Neither calculated nor measured, every value below is a machine-learned model's estimate of what the named method would find. Some random noise has been added.

Within the ML-HSE06 approximation, the defect-pair binding energy for the Sc interstitial in the first coordination shell of one vanadium atom in an interstitial position in SiGe (remark: all defects neutral) takes the value 1.09 eV.
The pair stabilization energy (energy saved by combining two neutral defects into a neutral complex) obtained with ML-HSE06 for Al at an interstitial site and one Pd atom in an interstitial position in adjacent positions in the germanium lattice is about 1.4 eV.
Next is substitutional Cd on the Si site in the first coordination shell of one Re atom in place of a host Si atom in SiGe, ordered as zinc blende (the real alloy is random) (remark: all defects neutral), where ML-HSE06 puts the pair binding energy at 0.3 eV.
According to ML-HSE06, the total binding energy (neutral cluster relative to all its separate neutral parts, positive if bound) for a monovacancy with three N and one P substituted in its first shell in germanium equals 7.0 eV.
The value we adopt for the ML-HSE06 stepwise interstitial binding energy of the vacancy-dopant cluster B2V in Si (Fd-3m) after capturing the Zn_i defect (remark: all defects neutral) is 4.7 eV.
According to ML-HSE06, the binding energy (energy released when two neutral defects form a neutral pair) for interstitial O paired with Cr on a host lattice site at nearest-neighbour distance in Si equals about 0.7 eV.
The predicted incremental binding energy (separate cluster and interstitial minus the combined complex, all neutral) for Cu at an interstitial site bound to the vacancy-centred N3V cluster in Ge (Fd-3m), using ML-HSE06, is 2.05 eV.
Question: For the first-neighbour pair formed by Bi at a site normally held by Si and the Zr_Si substitutional defect in silicon, what is the pair stabilization energy (energy saved by combining two neutral defects into a neutral complex) in ML-HSE06? Answer: about 1.7 eV.
Note that the ML-HSE06 defect-pair binding energy (all species neutral, positive for attraction) for the 1NN complex of a single vacancy with Co on the Ge sublattice in germanium is 1.3 eV.
The ML-HSE06 functional places the capture energy (drop in energy on adding one neutral interstitial to the neutral cluster) for the vacancy-centred Sn2V cluster in silicon with interstitial Ta attached at 2.5 eV.
According to ML-HSE06, the pairwise binding energy for the nearest-neighbour configuration of an interstitial Mn atom and an extra Mo atom between lattice sites in Ge (Fd-3m) (remark: all defects neutral) equals 1.3 eV.
For the neutral-state binding energy of the Li_i defect as a nearest neighbour of Cr at an interstitial site in SiGe, ordered as zinc blende (the real alloy is random), ML-HSE06 yields 0.8 eV.
